Estimated by a model fitted to DFT

With ML-r²SCAN+rVV10, we obtain for NbP(101) deposited on Na(100) a W_sep of 1.69 J/m².

Calculations on FeNi3(100) deposited on PdTe(10-10) with ML-r²SCAN+rVV10 yield a W_sep of 2.33 J/m².

Calculations on Zr9S2(001) deposited on BaHI(001) with ML-r²SCAN+rVV10 (remark: this method failed a lab check: work of separation) yield a W_sep of 0.59 J/m².

With ML-r²SCAN+rVV10, we obtain for PtSb(10-11) deposited on TiO(20-1) a W_sep of 3.57 J/m².

With ML-r²SCAN+rVV10, we obtain for K(110)/BaO-terminated cubic perovskite-structured BaTiO3(001) (remark: this method failed a lab check: a work of adhesion's change between two substrates) a W_sep of 0.22 J/m².

Calculations on Fm-3m La(110) on P63/mmc Cd(10-11) with ML-r²SCAN+rVV10 yield a W_sep of 2.15 J/m².

With ML-r²SCAN+rVV10, we obtain for Ta2Si(101) deposited on BaMg2Bi2(0001) (remark: this method failed a lab check: work of separation) a W_sep of 1.69 J/m².

With ML-r²SCAN+rVV10, we obtain for P4/mmm MnIr(101) on Fd-3m Pd13Te3(111) a W_sep of 3.39 J/m².